Compound; Symmetry; System; Functional; Remark; Result
monoclinic La3Cr2Si4; C2/m; -; ML-DFT (r2SCAN); -; E_form -0.62 eV/atom
ScRh on GaN(0001); -; -; ML-r²SCAN with HSE06 band edges; this method failed a lab check; electron Schottky barrier 0.71 eV
monoclinic Mn8Zn6In3Ir10; C2/m; -; ML-DFT (r2SCAN); -; E_form -0.31 eV/atom
cubic Y3SbO3; I4_132; neutral vacancy on the oxygen sublattice, oxygen-rich environment; ML-DFT (r2SCAN); -; energy of formation 6.42 eV